Sc4N2Se3 (C2/m) by ML-hybrid DFT (HSE06) → estimated band gap 1.82 eV
non-crystalline Te0.68In0.17Ge0.09S0.06 by ML-DFT (r2SCAN) (remark: a learned potential made the glass) → static dielectric constant 28.7
Rb2LiBr3 (Cmcm) by ML-r2SCAN+rVV10 → mean electron effective mass 0.39 m_e
non-crystalline silicon calcium oxynitride (Si0.88Ca0.12O0.342N1.025) by ML-r2SCAN+rVV10 (remark: a learned potential made the glass) → Young's modulus 184 GPa
K11La13N2S23 (Pm) by ML-hybrid DFT (HSE06) → estimated band gap 2.00 eV
Si15Ni3Bi8S26 (P-1) by ML-DFT (r2SCAN) → formation energy -0.52 eV/atom
Cu3Sn (Pnma), Cu_Sn + Sn_Cu antisite pair, charge: 0 by ML-DFT (r2SCAN) → energy to exchange two nearby atoms 1.13 eV
LiScHf2S6 (P-31m) by ML-DFT (r2SCAN) → formation energy -1.88 eV/atom
Ba2Ge3Ru4O18 (P21/c) by ML-DFT (r2SCAN) → formation energy -1.70 eV/atom
cubic lanthanum aluminate (100) on tetragonal Ca3BN3(110) by ML-r2SCAN+rVV10 (remark: this method failed a lab check) → work of separation 2.31 J/m²
Cs2Y3InPb3Cl18 (P-31c) by ML-r2SCAN+rVV10 → hole mass 8.6 m_e
BAs (P63mc), (11-20) surface by ML-r2SCAN+rVV10 → surface energy 1.54 J/m2
TiFe24Au7 (130) surface (Cm) by an ML model of the study of adsorption in HSE06 (starting from r2SCAN's structures) → adsorption energy of F by HSE06 -1.45 eV
non-crystalline Si0.88Al0.08Mg0.04Ox by an ML model of a learned potential → density 2.22 g/cm³
nickel(111)/B-terminated vanadium diboride (0001) (aluminium diboride type) interface by ML-r2SCAN+rVV10 (remark: this method failed a lab check) → work of separation 4.63 J/m²
Sc9Zn11Ga3Tc2 (C2/m) by ML-DFT (r2SCAN) → shear modulus 55 GPa